Estimated by a model fitted to DFT

estimated r2SCAN+rVV10 predicts that F-43m AlAs(100) on P4/nmm PrOBr(001) has an ideal work of separation (W_sep) of 0.59 J/m2.
estimated r2SCAN+rVV10 predicts that the P-3m1 PtSe2(0001)/Fm-3m Rh(111) interface has an ideal work of separation (W_sep) of 1.86 J/m2.